Surrogate-model predictions

surrogate HSE06 run on Hf0.5Zr0.5O2 in hafnia's polar orthorhombic form, with Hf and Zr in alternate (001) planes, Zn substituting for Zr directly beside H at an interstitial site (remark: shallow levels aren't counted) finished: transition level above valence band (+2/+1) = 0.42 eV
ML-estimated r2SCAN run on SiC (P63mc), vacancy-mediated Cd_C (V_C partner) in the +2 charge state, 4H finished: rate-limiting migration barrier = 4.49 eV
ML-predicted HSE06 run on TiO2 (P42/mnm), interstitial Ta diffusion, rutile, charge +3 finished: hopping barrier for long-range diffusion = 1.81 eV
ML-estimated HSE06 run on SiGe, ordered as zinc blende (the real alloy is random), 1NN complex of the Li_i defect with the O_i defect finished: neutral-state association energy = 0.35 eV
ML-predicted HSE06 run on ferroelectric orthorhombic HfO2, complex of N replacing an O atom and Sn at a Hf site finished: binding energy of the neutral pair = 0.31 eV
estimated HSE06 run on α-quartz SiO2, substitutional Mg on the Si sublattice paired with Zn on the Si site finished: charge-neutral pair binding energy = 2.96 eV
ML-estimated HSE06 run on monoclinic ZrO2 (P21/c), V_Zr-Fe_i pair (remark: shallow levels aren't counted) finished: thermodynamic charge transition level (-3/-4) from the valence band = 5.08 eV
estimated HSE06 run on wurtzite AlN (P63mc), Sr_Al-Ni_i pair finished: binding energy (positive if they attract) (Sr_Al(-1) + Ni_i(0) → Sr_Al–Ni_i(-1)) = 0.38 eV
surrogate HSE06 run on B4 ZnO, Mg replacing a Zn atom next to a C_i interstitial finished: energy released by the reaction Mg_Zn(0) + C_i(+2) → Mg_Zn–C_i(+2) = 0.07 eV
ML-predicted HSE06 run on α-Al2O3 (R-3c), Be on Al's site next to Sn on Al's site (remark: shallow levels aren't counted) finished: transition level above valence band (0/-2) = 6.26 eV
estimated HSE06 run on germanium, B-on-Ge substitution directly beside Pd at a site normally held by Ge (remark: shallow levels aren't counted) finished: ε(-1/-2) − E_V = 0.7 eV
estimated r2SCAN run on GaAs (F-43m), migration of interstitial tantalum, zinc-blende, charge +2 finished: hopping barrier for long-range diffusion = 1.84 eV
estimated r2SCAN run on GaSb, vacancy-mediated Hf_Ga (V_Ga partner) in charge state +1, zinc-blende finished: migration enthalpy = 1.96 eV
ML-predicted HSE06 run on alpha-quartz GeO2 (P3121), interstitial H next to interstitial vanadium (V, which isn't a vacancy) (remark: shallow levels aren't counted) finished: (2+/1+) double donor level above the valence band = 2.85 eV
estimated r2SCAN run on YF3, interstitial W atom [+6], orthorhombic finished: migration barrier = 2.47 eV
surrogate HSE06 run on zircon, ZrSiO4, La_Zr-V_Zr complex finished: binding energy (positive if they attract) (between neutral defects) = 1.45 eV
ML-predicted HSE06 run on HfSiO4 (I41/amd), Mo_i in the +6 charge state, zircon-type finished: migration enthalpy = 1.45 eV
ML-HSE06 run on zinc-blende AlAs (F-43m), Mn_Al-V_Al pair finished: pair binding energy (Mn_Al(-1) + v_Al(-2) → Mn_Al–v_Al(-3)) = -0.15 eV
estimated hybrid DFT (HSE06) run on sphalerite ZnTe, Te-site Cl next to vanadium in an interstitial position finished: Eb for (Cl_Te–vanadium_i)^+2 from Cl_Te^+1 + vanadium_i^+1 (positive = bound) = 0.12 eV
estimated HSE06 run on h-BN (P63/mmc), F_N-P_N complex finished: complex binding energy, F_N(+2) + P_N(0) → F_N–P_N(+2) = 0.55 eV
surrogate HSE06 run on beta-Ga2O3 (C2/m), Ta on the Ga sublattice next to the Sr_Ga substitutional defect finished: binding energy, neutral complex from neutral partners = 3.45 eV
ML-predicted HSE06 run on diamond, As_C-Li_i pair finished: binding energy (positive if they attract) (As_C(+1) + Li_i(+1) → As_C–Li_i(+2)) = -1 eV
estimated HSE06 run on hexagonal GaN, complex of substitutional O on the N sublattice and an extra, interstitial Cr atom finished: binding energy (positive if they attract) (O_N(+1) + Cr_i(0) → O_N–Cr_i(+1)) = 0.35 eV
ML-estimated r2SCAN run on rock-salt TiC, substitutional Pd on the Ti sublattice diffusing with a Ti vacancy finished: energy barrier for diffusion (excluding formation) = 4.74 eV